Approximate values from a learned model (not first-principles results).

formula; space group; system; functional; r2SCAN-calculated hydrogen adsorption energy ΔE_H [eV]
Ni2AuZn; P4/mmm; (001) surface; ML-r²SCAN; -0.3